tetragonal Al2SiTe (I-42d, No. 122), substitutional Zr impurity at the Al site (ZrAl) by an ML model of the study of a defect (r2SCAN, against HSE06's band edges) (remark: further charges may be stable) => defect's formation energy in mid-gap, under the growth that favours it 3.04 eV
Sb4TeSe5 (Cm) by ML-r2SCAN+rVV10 => hole mass 0.284 m_e
tetragonal SrZn3S4 (I-42m, No. 121) by ML-r2SCAN+rVV10 => mean electron effective mass 0.242 electron masses
monoclinic La2O2(SO4) (C2/c, No. 15), calculated at 300 K by ML-r²SCAN => isotopically pure lattice thermal conductivity 3.4 W/(m K)
orthorhombic Sr2YBiSe5 (Cmc2_1, No. 36) by ML-r2SCAN+rVV10 (remark: without LO-TO splitting) => highest zone-center phonon frequency 227 cm⁻¹
amorphous Ge57B43 at 2.424 g/cm³ by ML-r2SCAN+rVV10 (remark: a learned potential made the glass) => Young's modulus 144 GPa
monoclinic NBr4(BrF)7F (P2_1/c, No. 14) by ML-r2SCAN+rVV10 => estimated band gap 1.70 eV
tetragonal Be6BPO4N4 (P-42m, No. 111), B/N site exchange, charge: 0 by ML-r²SCAN => energy to exchange two nearby atoms 8.16 eV
melt-quenched amorphous Ge24.2Al8.9Sr2.5O64.3 by ML-r²SCAN (remark: a learned potential made the glass) => formation energy -2.42 eV/atom
single-layer HfSe2 in contact with VN(100) by ML-r2SCAN+rVV10 with HSE06 band edges (remark: this method failed a lab check) => electron barrier 0.20 eV
SrCo2O4 (Pnma), (010) surface by ML-r²SCAN => surface energy 1.64 J/m²
melt-quenched amorphous Al19Te15Zr5.5O42.3N18.1 by ML-r2SCAN+rVV10 (remark: a learned potential made the glass) => Young's modulus 104 GPa